Please note that all values here are machine-learned estimates of the indicated method's results, not actual calculations or measurements. Some random noise has been added.

The surrogate r2SCAN+rVV10 value of the interfacial work of separation for an overlayer of Cu(111) on NaTaO3(010) (orthorhombic perovskite structure) with N at an areal density of 13.4 nm^-2 at the buried interface (remark: this method failed a lab check: a work of adhesion's change between two substrates) is about 0.5 J/m2.
Here the complex binding energy (sum of the two neutral formation energies minus that of the neutral pair) for germanium with one B atom in an interstitial position sitting right next to substitutional Zn on the Ge site is given by surrogate HSE06 as about 1.8 eV.
The table lists the surrogate r2SCAN solute segregation energy (energy with the dopant at its preferred interface site less that with it in the semiconductor) for an interstitial Zn atom sitting between the amorphous Lu0.8Ti0.2O1.6 film and the Si(001) surface (remark: an idealized interface; a learned potential made the glass) as about -1.3 eV.
Method: surrogate HSE06; property: binding energy (neutral pair relative to its separate neutral parts, positive if bound); structure: the nearest-neighbour configuration of the Al_i defect and interstitial N in MgO; value: 7.2 eV.
What does surrogate HSE06 give for the defect-pair binding energy of the nearest-neighbour configuration of a single Au interstitial and a single C atom replacing Sb in zinc-blende GaSb (remark: all defects neutral)? 0.4 eV.
